# ML estimates for materials that may not exist (not first-principles results)

When triclinic Sr<sub>2</sub>Po<sub>6</sub>Te<sub>3</sub>Mo<sub>12</sub>Se<sub>12</sub> (space group P1) is calculated with ML-r²SCAN+rVV10, the formation energy is -0.60 eV/atom.
We ran ML-HSE on orthorhombic Zn<sub>9</sub>Pd<sub>4</sub>Ru<sub>5</sub>S<sub>15</sub>O<sub>12</sub> (space group Cmc2<sub>1</sub>) and found that its formation energy is -0.92 eV/atom.
When Ca7MgZn2 (space group P212121) is calculated with ML-r²SCAN, the formation energy is -0.09 eV/atom.
We ran ML-r²SCAN+rVV10 on triclinic tantalum ruthenium sulfide TaRuS<sub>4</sub> (space group P1) and found that its formation energy is -0.89 eV/atom.
When C18H12O14Y2 (space group P-1) is calculated with ML-r²SCAN+rVV10, the formation energy is -0.99 eV/atom.
When triclinic CaV<sub>4</sub>O<sub>4</sub>(PO<sub>4</sub>)<sub>4</sub> (space group P-1) is calculated with ML-HSE, the formation energy is -2.50 eV/atom.
When tetragonal barium holmium iron selenide BaHo<sub>2</sub>FeSe<sub>5</sub> (space group I4/mcm) is calculated with ML-r²SCAN, the formation energy is -1.80 eV/atom.
When trigonal lithium manganese oxide LiMn<sub>3</sub>O<sub>9</sub> (space group P3m1) is calculated with ML-r²SCAN+U, the formation energy is -1.30 eV/atom.
We ran ML-r²SCAN on rhombohedral hafnium gallium telluride Hf<sub>2</sub>GaTe<sub>2</sub> (space group R-3m) and found that its formation energy is -0.70 eV/atom.
When cubic cadmium vanadium sulfide CdV<sub>2</sub>S<sub>4</sub> (space group Fd-3m) is calculated with ML-r²SCAN+rVV10, the formation energy is -1.07 eV/atom.
When SrCrSnAs2 (space group Pbcm) is calculated with ML-r²SCAN+rVV10, the formation energy is -0.62 eV/atom.
We ran ML-r²SCAN+U on MnF3 (space group P-1) and found that its formation energy is -2.74 eV/atom.
We ran ML-r²SCAN on hexagonal Ba-Sr-Ag-Zn compound Ba<sub>3</sub>Sr<sub>3</sub>AgZn<sub>2</sub> (space group P-62m) and found that its formation energy is -0.11 eV/atom.
We ran ML-r²SCAN on BaV3NS4 (space group P2/c) and found that its formation energy is -1.47 eV/atom.
When SrCaPt8B2 (space group P6/mmm) is calculated with ML-r²SCAN, the formation energy is -0.72 eV/atom.
When Pb3GeSe4 (space group Pm-3m) is calculated with ML-r²SCAN+rVV10, the formation energy is -0.52 eV/atom.